Values estimated by a neural network for materials that may not exist.

Calculations on KSrSc₆Au₈Ga₈ [P31m] with ML-r2SCAN meta-GGA yield a shear modulus of 33.5 GPa. With ML-HSE06 hybrid DFT, we obtain for Na₆(SbTe₄)₂·H₂Te (1 0 1) [C2/c] (from the bulk band edges) an ionization potential of 5.17 eV. With ML-r2SCAN+rVV10, we obtain for amorphous Nb₂₈Hf₈Ge₂₅Te₃₉ (remark: a learned potential made the glass) a formation energy of -0.27 eV/atom. With ML-r2SCAN meta-GGA, we obtain for Sr₃AgPtO₆ (strontium silver platinum oxide) [R3̄c] (remark: without LO-TO splitting) a highest zone-center phonon frequency of 603 cm⁻¹. With ML-r2SCAN meta-GGA, we obtain for Nb2Ni2GeSi [Pmc21] a mean linear thermal expansion at 300 K of 8.3 ppm/K. Calculations on the Pt-Zn-Al compound Pt₁₅Zn₁₃Al₄ [P4mm] with ML-r2SCAN meta-GGA yield a plasma frequency of 5.82 eV. Calculations on a TaAs (101) (I4₁md)/Sb₂AsS₂ (201̄) (C2/m) stack with ML-r2SCAN+rVV10 with HSE06 band edges (remark: this method failed a lab check) yield an electron barrier of 0.41 eV. With ML-r2SCAN+rVV10, we obtain for Rh(001) on InTaO4(−111) (wolframite structure) (remark: this method failed a lab check) a work of separation of 1.64 J/m². With ML-r2SCAN meta-GGA, we obtain for Sc₂Pt/β-Ga₂O₃ (2̄01) an interface energy of -4.87 J/m². Calculations on Ni₃VSeS₃ [R3m] with ML-DFT (PBEsol) yield an estimated band gap of 0.00 eV. With ML-HSE06 hybrid DFT, we obtain for K4Rb4Ni3H12IBr [P21] an estimated band gap of 3.41 eV. Calculations on AgScMnTiTe₆ (0001) [P312] with an ML model of the study of adsorption in HSE06 (starting from r2SCAN's structures) yield an adsorption energy of CO by HSE06 of -0.42 eV. Calculations on Ca2V3Cu6P7 [P21/c] with ML-r2SCAN meta-GGA yield a resistivity at 300 K of 99 μΩ cm. With ML-DFT (PBEsol), we obtain for the (0 0 1) facet of Mg-Pd-Bi compound MgPdBi₂ [I4/mmm] a work function of 4.24 eV. Calculations on Os(0001) on AlPO4(10−12) (berlinite structure) with ML-r2SCAN+rVV10 with HSE06 band edges yield an electron barrier of 3.07 eV. Calculations on K₂(SeH)Br [P2₁/m] with ML-r2SCAN+rVV10 yield a hole mass of 2.73 m_e. With ML-r2SCAN+rVV10 with HSE06 band edges, we obtain for NdGaO₃ (001) (Pnma) on a MgO (100) (Fm3̄m) substrate (remark: 4f levels left out) a valence offset (film less substrate) of -0.81 eV. Calculations on P-3m1 BaMg2Bi2(0001) on Fm-3m TaN(100) with ML-r2SCAN+rVV10 (remark: this method failed a lab check) yield a work of separation of 1.08 J/m². With ML-r2SCAN with HSE06 band edges, we obtain for VZn₃/AlAs (110) (remark: this method failed a lab check) an electron barrier of 0.96 eV. With ML-HSE06 hybrid DFT, we obtain for BiTi₇Si₈O₂₈ [C2] an electronic permittivity of 3.56. With ML-r2SCAN+rVV10 with HSE06 band edges, we obtain for BaHfN₂ (001) (P4/nmm) on a Sb₂TeSe₂ (0001) (R3m) substrate a valence offset (film less substrate) of 0.44 eV. Calculations on Al₂GeO₅ (1 1 1) [Cc] (from the bulk band edges) with ML-HSE06 hybrid DFT yield an ionization potential of 8.49 eV. Calculations on Fm-3m BaS(100) on P4/mmm CoPt(001) with ML-r2SCAN+rVV10 (remark: this method failed a lab check) yield a work of separation of 1.38 J/m². With ML-r2SCAN meta-GGA, we obtain for ScPd/InGaP₂ (110) an interface energy of -0.28 J/m².